Approximate values from a learned model for known or invented materials:

TbPtAu (Pnma, no. 62) / ML-r2SCAN / plasma frequency: 3.77 eV